Values estimated by a neural network (not calculations).

## Si$_6$As$_8$Se$_3$ (P31m, no. 157)
ML-r²SCAN, averaged at 300 K, over all directions results
mean hole effective mass m$_h$*: 0.59 mₑ

## Rb$_2$AgAuCl$_6$ (I4/mmm, no. 139)
ML-r²SCAN+rVV10 results
effective mass of a hole (m*$_h$): 0.36 mₑ

## Be(O2)2 (P21/c)
ML-DFT (r2SCAN) results
effective mass of a hole (m*$_h$): 7.5 mₑ

## monoclinic MgCaI6 (#5)
ML-r²SCAN+U+rVV10 results
effective mass of a hole (m*$_h$): 1.67 mₑ

## ordered Mg$_{0.5}$Hg$_{0.5}$BeS$_2$ (Cm, no. 8)
ML-r²SCAN+rVV10, averaged at 300 K results
mean hole effective mass m$_h$*: 0.92 mₑ

## LiNiAlO4 (P4122)
ML-r²SCAN+U results
effective mass of a hole (m*$_h$): 4.0 mₑ

## Na3Mg2NpTe3Se3 (C2/m)
ML-DFT (r2SCAN) results
effective mass of a hole (m*$_h$): 2.14 mₑ

## RbBiClF$_3$ (Pbca, no. 61)
ML-DFT (r2SCAN) results
effective mass of a hole (m*$_h$): 6.9 mₑ

## Cs3K3Pu2O8 (P1)
ML-DFT (r2SCAN) results
effective mass of a hole (m*$_h$): 21.3 mₑ

## Ba$_2$In$_2$Se$_5$ (C2/c, no. 15)
ML-r²SCAN+rVV10 results
effective mass of a hole (m*$_h$): 1.27 mₑ

## C$_{17}$H$_{15}$NO$_2$S (P$\bar{1}$, no. 2)
ML-r²SCAN+rVV10 results
effective mass of a hole (m*$_h$): 9.7 mₑ

## Cs2TiHBr7 (Fm-3m)
ML-r²SCAN+rVV10 results
effective mass of a hole (m*$_h$): 1.56 mₑ

## ordered Rb$_{0.75}$K$_{0.25}$GaO$_2$ (P2$_1$/c, no. 14)
ML-r²SCAN+rVV10 results
effective mass of a hole (m*$_h$): 11.7 mₑ

## La(TaO$_3$)$_3$ (P2$_1$/c, no. 14)
ML-r²SCAN+rVV10 results
effective mass of a hole (m*$_h$): 3.8 mₑ

## N$_{16}$H$_{24}$Cl$_2$O$_8$ (P$\bar{1}$, no. 2)
ML-r²SCAN+rVV10 results
effective mass of a hole (m*$_h$): 14.7 mₑ

## Rb$_2$Na$_4$Zn$_2$O$_5$ (P4$_2$/mnm, no. 136)
ML-DFT (r2SCAN) results
effective mass of a hole (m*$_h$): 10.0 mₑ

## SrCd$_5$O$_6$ (C2/m, no. 12)
ML-DFT (r2SCAN) results
effective mass of a hole (m*$_h$): 1.25 mₑ

## Ba3Sr3Te2O12 (Pna21)
ML-DFT (r2SCAN) results
effective mass of a hole (m*$_h$): 11.6 mₑ

## BaCaCdBi$_2$ (Cmc2$_1$, no. 36)
ML-r²SCAN+rVV10 results
effective mass of a hole (m*$_h$): 0.244 mₑ

## Sr$_2$GaBSe$_5$ (Cmc2$_1$, no. 36)
ML-r²SCAN+rVV10 results
effective mass of a hole (m*$_h$): 1.28 mₑ

## MgNH (C2, no. 5)
ML-DFT (r2SCAN) results
effective mass of a hole (m*$_h$): 1.92 mₑ

## CoSn$_2$O$_5$ (Cmcm, no. 63)
ML-r²SCAN+U results
effective mass of a hole (m*$_h$): 5.4 mₑ

## C$_2$H$_4$N$_2$O$_4$ (P$\bar{1}$, no. 2)
ML-r²SCAN+rVV10 results
effective mass of a hole (m*$_h$): 8.2 mₑ

## Cs2Sm2In2Sn3HgS14 (C2/m)
ML-HSE06 with spin-orbit coupling where it matters, averaged at 300 K, over all directions results
avg. m$_h$* at the HSE06 level: 1.66 mₑ